Surrogate-model predictions

{"compound": "CoSi2", "system": "Ag_Si-V_Si pair, fluorite-type", "method": "estimated r2SCAN", "migration barrier [eV]": 1.81}
{"compound": "rock-salt MgO", "system": "F interstitial paired with interstitial Li", "method": "ML-estimated HSE06", "charge-neutral pair binding energy [eV]": 6.12}
{"compound": "monoclinic ZrO2", "system": "F atom at an interstitial site beside W substituting for Zr", "method": "ML-estimated HSE06", "binding energy (positive if they attract) (Fermi level at the host's own trapped hole's level) [eV]": -0.35}
{"compound": "YF3", "space_group": "Pnma", "system": "O on F moving with a neighbouring V_F in charge state -2, orthorhombic", "method": "ML-predicted r2SCAN", "migration barrier [eV]": 1.42}